A fitted model's guesses for real and hypothetical materials (not calculations):

When Sc3Te5 (space group P6_3/mcm) is calculated with ML-r²SCAN+rVV10, the imaginary dielectric function ε2 (interband only) at 1.25 eV is 3.30.
When ScCl3 (space group C2/m) is calculated with ML-r²SCAN+rVV10, the Poisson's ratio ν is 0.256.
We ran ML-DFT (r2SCAN) on Ba3ScZn4 (space group P4/mmm) and found that its stiffness matrix element C33 is 52 GPa.
We ran ML-r²SCAN+rVV10 on ordered Bi2Se0.5Te2.5 (space group R-3m) and found that its cohesion energy is 2.84 eV/atom.
When ZnSn2O2(VO4)2 (space group Fdd2) is calculated with ML-DFT (r2SCAN), the effective mass of electrons along the crystallographic c axis is 4.2 m0.
We ran ML-DFT (r2SCAN) on Y2Pd3GaAs4 (space group P-4m2) and found that its total solar absorptance of an opaque surface is 44.4 %.
When Cs2EuBr4 (space group I4/mmm) is calculated with ML-r²SCAN+rVV10 shifted to the HSE06 gap, the direct-transition absorption onset at α = 1 × 10⁴ cm⁻¹ is 3.03 eV.
When Im-3m W(110) on P42/mnm CrO2(101) is calculated with ML-r²SCAN+rVV10, the work function of W minus that of CrO2 is -0.88 eV.
When Pt9ZnSn2 (space group P4/mmm) is calculated with ML-DFT (r2SCAN), the imaginary dielectric function ε2 (interband only) at 0.75 eV is 23.1.
When Hf3Cu9S16 (space group P21/c) is calculated with ML-DFT (r2SCAN), the best-axis ρλ is 28.1 ×10⁻¹⁶ Ω m².
When MgGa2Se4 (space group R-3m) (at 300 K) is calculated with ML-r²SCAN+rVV10, the phonon frequency at which cumulative κ_lat reaches 50% of the total is 55.5 cm^-1.
We ran ML-DFT (r2SCAN) on Zr6Sn5 (space group P6_3/mmc) and found that its perceptual lightness L* is 75.6.
When CaPdAg (space group Imma) is calculated with ML-DFT (r2SCAN), the imaginary dielectric function ε2 (interband only) at 1.25 eV is 28.1.
We ran ML-r²SCAN+U shifted to the HSE06 gap on Zn2CoTeO6 (space group P-1) and found that its α_direct at λ = 589 nm is 0.0 per μm.
When CaPt2SiP (space group P4/nmm) is calculated with ML-DFT (r2SCAN), the plasmonic figure of merit −ε′/ε″ at 633 nm is 0.36.
When MnPdScO6 (space group P-31c) is calculated with ML-DFT (r2SCAN), the spin polarization at EF is 94 %.